Estimates from a network trained on simulations (not simulated directly):

At the ML-r2SCAN+rVV10 with HSE06 band edges level, B6As(0001) on a CaMg2N2(10-11) substrate, fit 4 shows a VBM of B6As relative to CaMg2N2 of -0.6 eV.